Estimates, from a fitted model

Columns: ML-estimated band gap [eV]; ML-estimated highest phonon frequency [meV]; ML-estimated formation enthalpy [eV/atom]; ML-estimated bulk modulus B [GPa]
rhombohedral CdI₀.₁Cl₁.₉ (R3̄m) is 5.5 29.2 -1.3 23.1
tetragonal ZnZrN₂ (I4̄2d) is 2.6 86.3 -1.2 163
tetragonal LiGa₀.₅₄In₀.₄₆Te₂ (I4̄2d) is 1.9 42.3 -0.70 29.8
Cs₂NaCl₂I is 6.1 22.6 -2.0 15.9
LiS2Au is 1.4 49.8 -0.57 39.1
K₄ZnO₃ is 3.0 62.8 -1.5 37.6
Cd₀.₂Ga₀.₅Sb₀.₈Te₀.₅ is 0.59 25.9 -0.27 40.1
Ca2Ag2C3O9 (R3) is 4.3 190 -1.8 69
K2Sr0.85Ni0.15Ta2O7 (I4/mmm) is 3.5 106 -2.9 112
V4Cr0.5P1.5O13 is 1.8 144 -2.5 70
Cs₅In₃Sb₂Se₁₀ is 2.1 29.7 -0.9 16.8
Cd2ZnSb2 is 0.28 20.1 -0.09 46.2
RbCu₃PS₅ is 2.5 66.1 -0.59 55
Co(AsS3)2 is 1.6 54.9 -0.23 29.2
MgSn₂(PO₅)₂ is 5.0 142 -2.4 105
Zn₀.₆Mn₂.₄O₄ is 2.0 83.9 -2.0 177